Pr3WO6(BiO3) (space group P6_3) by ML-HSE06 (remark: 4f levels left out) -> predicted E_g 4.1 eV
Fr6NiBr8 (space group Fm-3m) by ML-HSE06 -> predicted E_g 3.7 eV
RbY5Ge6S2O26 (space group P-1) by ML-HSE06 -> predicted E_g 5.6 eV
K8H3Cl4F (space group R-3m) by ML-HSE06 -> predicted E_g 5.2 eV
Ge2(IrO3)(IrO4) (space group P1) by ML-HSE06 -> predicted E_g 1.9 eV
BiGa17Mo3S36 (space group P1) by ML-HSE06 -> predicted E_g 1.3 eV
EuV4CoO10 (space group Pm) by ML-HSE06 -> predicted E_g 0.4 eV
Ca2Mg7Zn2NiO12 (space group P3m1) by ML-DD-RSH-CAM with spin-orbit coupling -> predicted E_g 5.8 eV
C13H9ClO2 (space group Pnnm) by ML-HSE06 -> predicted E_g 3.4 eV
AgCuBeGeS4 (space group I-4) by ML-HSE06 -> predicted E_g 2.3 eV
Ca3La4CdSi4O22 (space group P3) by ML-G0W0 with spin-orbit coupling -> predicted E_g 5.7 eV
Ba15MgZr4Ti12O48 (space group R3m) by ML-HSE06 -> predicted E_g 4.2 eV
Ca2Nd2Al2GeO10 (space group P1) by ML-HSE06 (remark: 4f levels left out) -> predicted E_g 5.8 eV
Sc3Mn3Tl3Mo6S20 (space group Imma) by ML-HSE06 -> predicted E_g 1.0 eV
Na7Ac2Mg7Si7H7O31 (space group P-1) by ML-HSE06 -> predicted E_g 6.3 eV
AgNaS (space group Cm) by ML-HSE06 -> predicted E_g 2.1 eV
TlBi4Eu6AlS18 (space group Pm) by ML-HSE06+D3 -> predicted E_g 0.6 eV
C15H12N4O4S (space group P-3m1) by ML-HSE06 -> predicted E_g 2.9 eV
TmV3WO8 (space group C2/m) by ML-HSE06 (remark: 4f levels left out) -> predicted E_g 1.2 eV
LaRhF6 (space group P1) by ML-DD-r2SCANH with spin-orbit coupling -> predicted E_g 6.4 eV
SrIn2O6 (space group P-31m) by an ML model of an optimally tuned hybrid with spin-orbit coupling -> predicted E_g 4.7 eV
K2Pt3SnSe6 (space group P-3m1) by ML-HSE06 -> predicted E_g 1.7 eV
Lu3Mg2CrSe4S4 (space group R-3m) by ML-HSE06 -> predicted E_g 2.1 eV
ordered CdSnPb3Se1.5S4.5 (space group Cc) by an ML model of an optimally tuned hybrid with spin-orbit coupling -> predicted E_g 1.7 eV